Crystal  Space group  System  Functional  Remark  Result
MgAl<sub>3</sub>Se<sub>4</sub>  P-1  neutral V<sub>Se</sub> defect, selenium-rich environment  ML-r²SCAN  -  formation energy 3.26 eV
Ta<sub>5</sub>B<sub>2</sub>As  I4/mcm  paired As-on-Ta and Ta-on-As antisites, charge: 0  ML-r²SCAN  -  energy to exchange two nearby atoms 5.09 eV
lithium copper pyrophosphate  C2/c  -  ML-r²SCAN  -  shear modulus 29.9 GPa
NiBi<sub>3</sub>  Im-3  -  ML-PBEsol + SOC  -  phonon-limited resistivity at 300 K 48 μΩ cm
V<sub>2</sub>SiO<sub>5</sub>  Fddd  T/K = 300  ML-r2SCAN+U  -  isotopically pure lattice thermal conductivity 12.6 W/(m K)
PtTeO<sub>3</sub>  P2<sub>1</sub>/m  -  ML-vdW-DF-cx  -  formation energy -0.75 eV per atom
Na4SnSi2Se6  C2  -  ML-r²SCAN  -  predicted band gap 2.05 eV
Ga5P3Se2S  Pmm2  -  ML-r2SCAN+rVV10  without LO-TO splitting  highest zone-center phonon 405 cm⁻¹